crystal, space group, method, remark, highest-frequency Γ mode without LO–TO splitting [cm-1]
hexagonal Ga2Bi2Te3S3, P-6m2, ML-r2SCAN+rVV10, without LO-TO splitting, 333
tetragonal Cs2(N3)I, P4/mbm, ML-r2SCAN+rVV10, without LO-TO splitting, 2131
Y2Mg6Ge2Te9Se3, P-6m2, ML-r2SCAN+U, without LO-TO splitting, 298
hexagonal Cs4Cu6O5, P63/m, ML-r2SCAN+U, without LO-TO splitting, 700
tetragonal Ni2MoHfSi2, P4mm, ML-HSEsol, without LO-TO splitting, 434
orthorhombic SrTaO2N, C2221, ML-r²SCAN, without LO-TO splitting, 983
monoclinic PbBe2BPO7, C2/m, ML-r²SCAN, without LO-TO splitting, 1270
Cu4B2S6O25, P-3, ML-r²SCAN, without LO-TO splitting, 1386